β-AlGa0.75In0.25O3/β-In0.5Al1.5O3 heterostructure, (010) orientation, at the in-plane lattice constant of β-Al0.75In0.5Ga0.75O3 | an ML model of a dielectric-dependent hybrid + SOC (remark: this method failed a lab check) | valence band offset Ev(β-AlIn0.25Ga0.75O3) − Ev(β-Al1.5In0.5O3): 0.18 eV
KSb0.75Ta0.25O3/PbTiO3 heterostructure, (001) orientation, at the in-plane lattice constant of NdGaO3 | an ML model of a dielectric-dependent hybrid + SOC (remark: this method failed a lab check) | valence band offset Ev(KTa0.25Sb0.75O3) − Ev(PbTiO3): -1.96 eV
CaGe0.5Sn0.5O3/Bi0.5La0.5GaO3 heterostructure, (001) orientation, at the in-plane lattice constant of CaTiO3 | an ML model of a dielectric-dependent hybrid + SOC (remark: this method failed a lab check) | valence band offset Ev(CaSn0.5Ge0.5O3) − Ev(La0.5Bi0.5GaO3): -1.46 eV
PbTiO3/PbGe0.75Ti0.25O3 heterostructure, (001) orientation, at the in-plane lattice constant of SrTiO3 | an ML model of a dielectric-dependent hybrid + SOC (remark: this method failed a lab check) | valence band offset Ev(PbTiO3) − Ev(PbTi0.25Ge0.75O3): 0.20 eV
La0.5Y0.5Al0.75Sc0.25O3/SrSn0.75Hf0.25O3 heterostructure, (001) orientation, at the in-plane lattice constant of SrSn0.5Ti0.5O3 | an ML model of a dielectric-dependent hybrid + SOC (remark: this method failed a lab check) | valence band offset Ev(La0.5Y0.5Al0.75Sc0.25O3) − Ev(SrHf0.25Sn0.75O3): 0.63 eV
BaHf0.5Ge0.5O3/SrZr0.5Hf0.5O3 on KTa0.75Nb0.25O3(001) | an ML model of a dielectric-dependent hybrid + SOC (remark: this method failed a lab check) | valence band offset Ev(BaHf0.5Ge0.5O3) − Ev(SrZr0.5Hf0.5O3): 0.18 eV
KSb0.5Ta0.5O3/LaAlO3 heterostructure, (001) orientation, at the in-plane lattice constant of Ba0.5Sr0.5TiO3 | an ML model of a dielectric-dependent hybrid + SOC (remark: this method failed a lab check) | valence band offset Ev(KTa0.5Sb0.5O3) − Ev(LaAlO3): -0.58 eV
β-Y2O3/β-AlGa0.75In0.25O3 heterostructure, (010) orientation, at the in-plane lattice constant of β-Al0.5Ga1.5O3 | an ML model of a dielectric-dependent hybrid + SOC (remark: this method failed a lab check) | valence band offset Ev(β-Y2O3) − Ev(β-AlIn0.25Ga0.75O3): 0.17 eV
KTaO3/LaLu0.25Sc0.75O3 heterostructure, (001) orientation, at the in-plane lattice constant of BaTiO3 | an ML model of a dielectric-dependent hybrid + SOC (remark: this method failed a lab check) | valence band offset Ev(KTaO3) − Ev(LaSc0.75Lu0.25O3): -0.38 eV
β-Al0.75In0.5Ga0.75O3/β-Ga1.5Al0.5O3 heterostructure, (−201) orientation, at the in-plane lattice constant of β-Al1.5Ga0.5O3 | an ML model of a dielectric-dependent hybrid + SOC (remark: this method failed a lab check) | valence band offset Ev(β-Al0.75In0.5Ga0.75O3) − Ev(β-Al0.5Ga1.5O3): 0.41 eV
β-Al1.5In0.25Ga0.25O3/β-Al0.25In0.25Ga1.5O3 heterostructure, (−201) orientation, at the in-plane lattice constant of β-Al0.5In0.25Ga1.25O3 | an ML model of a dielectric-dependent hybrid + SOC (remark: this method failed a lab check) | valence band offset Ev(β-Al1.5In0.25Ga0.25O3) − Ev(β-Al0.25In0.25Ga1.5O3): -0.31 eV
BiSc0.25Al0.75O3/KNbO3 heterostructure, (001) orientation, at the in-plane lattice constant of SrTiO3 | an ML model of a dielectric-dependent hybrid + SOC (remark: this method failed a lab check) | valence band offset Ev(BiAl0.75Sc0.25O3) − Ev(KNbO3): 0.68 eV
β-Ga1.75In0.25O3/β-AlGa0.75In0.25O3 heterostructure, (010) orientation, at the in-plane lattice constant of β-Ga2O3 | an ML model of a dielectric-dependent hybrid + SOC (remark: this method failed a lab check) | valence band offset Ev(β-In0.25Ga1.75O3) − Ev(β-AlIn0.25Ga0.75O3): 0.04 eV
NaSb0.25Nb0.75O3/PbTiO3 heterostructure, (001) orientation, at the in-plane lattice constant of SrZr0.25Hf0.75O3 | an ML model of a dielectric-dependent hybrid + SOC (remark: this method failed a lab check) | valence band offset Ev(NaNb0.75Sb0.25O3) − Ev(PbTiO3): -0.98 eV
Ag0.5K0.5NbO3/YLuO3 heterostructure, (001) orientation, at the in-plane lattice constant of KTaO3 | an ML model of a dielectric-dependent hybrid + SOC (remark: this method failed a lab check) | valence band offset Ev(K0.5Ag0.5NbO3) − Ev(YLuO3): 0.02 eV
NaNbO3/CaTi0.25Zr0.75O3 heterostructure, (001) orientation, at the in-plane lattice constant of PbTiO3 | an ML model of a dielectric-dependent hybrid + SOC (remark: this method failed a lab check) | valence band offset Ev(NaNbO3) − Ev(CaZr0.75Ti0.25O3): 0.31 eV
KTaO3/K0.5Ag0.5Ta0.5Nb0.5O3 heterostructure, (001) orientation, at the in-plane lattice constant of SrTiO3 | an ML model of a dielectric-dependent hybrid + SOC (remark: this method failed a lab check) | valence band offset Ev(KTaO3) − Ev(K0.5Ag0.5Ta0.5Nb0.5O3): -0.59 eV
SrSn0.25Zr0.75O3/BaZrO3 heterostructure, (001) orientation, at the in-plane lattice constant of BaZrO3 | an ML model of a dielectric-dependent hybrid + SOC (remark: this method failed a lab check) | valence band offset Ev(SrZr0.75Sn0.25O3) − Ev(BaZrO3): -0.19 eV
La0.5Bi0.5Ga0.5Y0.5O3/Ag0.5K0.5TaO3 heterostructure, (001) orientation, at the in-plane lattice constant of PbHf0.75Ti0.25O3 | an ML model of a dielectric-dependent hybrid + SOC (remark: this method failed a lab check) | valence band offset Ev(La0.5Bi0.5Ga0.5Y0.5O3) − Ev(K0.5Ag0.5TaO3): 0.50 eV
LaScO3/SrSn0.5Hf0.5O3 heterostructure, (001) orientation, at the in-plane lattice constant of LaInO3 | an ML model of a dielectric-dependent hybrid + SOC (remark: this method failed a lab check) | valence band offset Ev(LaScO3) − Ev(SrHf0.5Sn0.5O3): 0.62 eV
β-Al0.25In0.25Ga1.5O3/β-Al0.75In0.5Ga0.75O3 on β-Al1.5Ga0.5O3(010) | an ML model of a dielectric-dependent hybrid + SOC (remark: this method failed a lab check) | valence band offset Ev(β-Al0.25In0.25Ga1.5O3) − Ev(β-Al0.75In0.5Ga0.75O3): -0.05 eV
KNbO3/PbSnO3 on K0.5Ag0.5TaO3(001) | an ML model of a dielectric-dependent hybrid + SOC (remark: this method failed a lab check) | valence band offset Ev(KNbO3) − Ev(PbSnO3): -0.43 eV
β-In0.25Ga1.75O3/β-AlGaO3 on β-Al1.25Ga0.75O3(010) | an ML model of a dielectric-dependent hybrid + SOC (remark: this method failed a lab check) | valence band offset Ev(β-In0.25Ga1.75O3) − Ev(β-AlGaO3): 0.04 eV
β-Ga0.75Al1.25O3/β-Ga1.5Al0.5O3 heterostructure, (001) orientation, at the in-plane lattice constant of β-AlGaO3 | an ML model of a dielectric-dependent hybrid + SOC (remark: this method failed a lab check) | valence band offset Ev(β-Al1.25Ga0.75O3) − Ev(β-Al0.5Ga1.5O3): -0.21 eV